Values estimated by a neural network for real and hypothetical materials (not first-principles results)

[ML-r²SCAN] FePd6In (P-62m), (11-21) surface: work function = 4.74 eV